Output of a DFT surrogate (not simulated directly)

| Formula | Symmetry | Theory | Remark | Predicted band gap [eV] |
|---|---|---|---|---|
| CuInTmSbS<sub>6</sub> | Cc, no. 9 | ML-HSE06 | 4f levels left out | 1.33 |
| gallium cobalt chloride (Ga<sub>3</sub>Co<sub>2</sub>Cl<sub>8</sub>) | R-3m, no. 166 | ML-HSE06 | - | 3.43 |